ML-r2SCAN+rVV10 gives silver (001) on top of niobium pentoxide (100) (remark: this method failed a lab check) a W_sep of 0.7 J m-2.

ML-r2SCAN meta-GGA gives Al3Ru on amorphous HfSiO4 (remark: a learned potential made the glass; this method failed a lab check) an EWF of 3.9 eV.

ML-r2SCAN meta-GGA predicts that a-Zn–B–Ga–O (26.8 at.% Zn, 14.5 at.% B, 4.1 at.% Ga and 54.6 at.% O) (remark: a learned potential made the glass) has a static dielectric constant of 10.

ML-r2SCAN meta-GGA gives a copper disulfide/Cd2SeTe (001) Schottky junction an interfacial energy σ of 0.1 J m-2.